Estimates for ideal, clean interfaces

Task: estimate the ML-predicted r2SCAN+rVV10 result for Y$_{2}$BiO$_{2}$(103) [I4/mmm]/KPrO$_{2}$(10$\bar{1}$4) [R$\bar{3}$m] (remark: this method failed a lab check: work of separation).
Answer: interfacial work of separation 0.72 J/m²

Task: estimate the ML-predicted r2SCAN+rVV10 result for MoO$_{2}$(100) [P4$_{2}$/mnm]/Pm(0001) [P6$_{3}$/mmc].
Answer: interfacial work of separation 3.16 J/m²

Task: estimate the ML-predicted r2SCAN+rVV10 result for a film of K(110) on BaO-terminated BaZrO$_{3}$(001) (remark: this method failed a lab check: a work of adhesion's change between two substrates).
Answer: interfacial work of separation 0.31 J/m²

Q: What does ML-predicted r2SCAN+rVV10 give for NbIr(100) [P4/mmm]/PtCoO$_{2}$(0001) [R$\bar{3}$m]?
A: The interfacial work of separation is 6.25 J/m².

Task: estimate the ML-predicted r2SCAN+rVV10 result for F-43m BN(110) on Fm-3m PbS(111).
Answer: interfacial work of separation 0.43 J/m²

Q: What does ML-predicted r2SCAN+rVV10 give for Zr$_{2}$Si(101) [I4/mcm]/MgS(100) [Fm$\bar{3}$m] (remark: this method failed a lab check: work of separation)?
A: The interfacial work of separation is 1.09 J/m².

Task: estimate the ML-predicted r2SCAN+rVV10 result for a film of Zr(0001) on Si$_{2}$N$_{2}$O(010) (remark: this method failed its lab check).
Answer: interfacial work of separation 3.14 J/m²

Task: estimate the ML-predicted r2SCAN+rVV10 result for SrN$_{2}$O$_{6}$(100) [Pa$\bar{3}$]/ZnS(100) [F$\bar{4}$3m].
Answer: interfacial work of separation 0.29 J/m²

Task: estimate the ML-predicted r2SCAN+rVV10 result for GaP(111)B [F$\bar{4}$3m]/GaAs(111)B [F$\bar{4}$3m].
Answer: interfacial work of separation 1.92 J/m²

Q: What does ML-predicted r2SCAN+rVV10 give for Fm-3m Rb2S(110) on F-43m LuNiSb(110)?
A: The interfacial work of separation is 1.03 J/m².

Q: What does ML-predicted r2SCAN+rVV10 give for P63/mmc Ti3SiC2(10-12) on P6/mmm HfB2(10-11)?
A: The interfacial work of separation is 3.96 J/m².

Q: What does ML-predicted r2SCAN+rVV10 give for P4/nmm LaSF(001) on Fm-3m Ba2MgWO6(100)?
A: The interfacial work of separation is 0.97 J/m².

Task: estimate the ML-predicted r2SCAN+rVV10 result for Au(111) [Fm$\bar{3}$m]/Y$_{5}$Ge$_{3}$(10$\bar{1}$0) [P6$_{3}$/mcm].
Answer: interfacial work of separation 3.07 J/m²

Q: What does ML-predicted r2SCAN+rVV10 give for FePt(001) [P4/mmm]/KTaO$_{3}$(100) [Pm$\bar{3}$m] (remark: this method failed a lab check: work of separation)?
A: The interfacial work of separation is 0.22 J/m².

Task: estimate the ML-predicted r2SCAN+rVV10 result for Zr$_{3}$Si(100) [P4$_{2}$/n]/ZnGeP$_{2}$(100) [I$\bar{4}$2d] (remark: this method failed a lab check: work of separation).
Answer: interfacial work of separation 3.4 J/m²

Task: estimate the ML-predicted r2SCAN+rVV10 result for Ga(010) on Mo2C(101) (ζ-Fe2N structure) (remark: this method has passed no lab check, and failed one on pairs that react).
Answer: interfacial work of separation 3.03 J/m²

Task: estimate the ML-predicted r2SCAN+rVV10 result for BaNbO$_{3}$(100) [Pm$\bar{3}$m]/TiAl(110) [P4/mmm].
Answer: interfacial work of separation 2.64 J/m²

Q: What does ML-predicted r2SCAN+rVV10 give for Pmn21 Cu2CdSiS4(010) on P-3m1 MgCl2(0001)?
A: The interfacial work of separation is 0.21 J/m².

Q: What does ML-predicted r2SCAN+rVV10 give for FeNi(100) [P4/mmm]/Lu$_{2}$O$_{3}$(110) [Ia$\bar{3}$] (remark: this method failed a lab check: work of separation)?
A: The interfacial work of separation is 1.99 J/m².

Q: What does ML-predicted r2SCAN+rVV10 give for Co$_{2}$Al$_{9}$(101) [P2$_{1}$/c]/AlN(0001)B [P6$_{3}$mc] (remark: this method failed a lab check: work of separation)?
A: The interfacial work of separation is 2.97 J/m².

Task: estimate the ML-predicted r2SCAN+rVV10 result for Ti$_{3}$Al(0001) [P6$_{3}$/mmc]/Al(100) [Fm$\bar{3}$m].
Answer: interfacial work of separation 3.45 J/m²

Q: What does ML-predicted r2SCAN+rVV10 give for Os(0001) on TaSi2(10−11) (C40 structure) (remark: this method has passed no lab check, and failed one on pairs that react)?
A: The interfacial work of separation is 4.43 J/m².

Q: What does ML-predicted r2SCAN+rVV10 give for AgScO$_{2}$(0001) [R$\bar{3}$m]/AlAs(110) [F$\bar{4}$3m]?
A: The interfacial work of separation is 1.84 J/m².

Q: What does ML-predicted r2SCAN+rVV10 give for Pnma CaZrO3(001) on I-42d CuGaS2(101)?
A: The interfacial work of separation is 1.14 J/m².

Q: What does ML-predicted r2SCAN+rVV10 give for Y$_{2}$C$_{3}$(110) [I$\bar{4}$3d]/Al(100) [Fm$\bar{3}$m]?
A: The interfacial work of separation is 1.96 J/m².

Q: What does ML-predicted r2SCAN+rVV10 give for LaRh$_{2}$(100) [Fd$\bar{3}$m]/VIr$_{3}$(100) [Pm$\bar{3}$m]?
A: The interfacial work of separation is 4.85 J/m².

Q: What does ML-predicted r2SCAN+rVV10 give for F-43m ZnS(110) on Pnma SrH2(100)?
A: The interfacial work of separation is 1.08 J/m².

Task: estimate the ML-predicted r2SCAN+rVV10 result for TmTl(100) [Pm$\bar{3}$m]/IrGe(011) [Pnma].
Answer: interfacial work of separation 3.56 J/m²

Task: estimate the ML-predicted r2SCAN+rVV10 result for P4/mmm MnIr(112) on I4/mcm Ir3Si(001).
Answer: interfacial work of separation 4.86 J/m²

Q: What does ML-predicted r2SCAN+rVV10 give for Fm-3m Al(100) on I4/mmm Ca4Bi2O(001) (remark: this method failed a lab check: work of separation)?
A: The interfacial work of separation is 0.79 J/m².

Q: What does ML-predicted r2SCAN+rVV10 give for Co$_{2}$MnSn(100) [Fm$\bar{3}$m]/MgCu$_{2}$(111) [Fd$\bar{3}$m]?
A: The interfacial work of separation is 3.53 J/m².

Q: What does ML-predicted r2SCAN+rVV10 give for ZrTe$_{3}$(001) [P2$_{1}$/m]/MoB(001) [I4$_{1}$/amd]?
A: The interfacial work of separation is 1.03 J/m².